Formula, Functional, Remark, Work of interfacial separation [J m-2]
orthorhombic PtSi(100) deposited on orthorhombic LaCrO₃(100), ML-r2SCAN+rVV10, this method failed a lab check, 2.0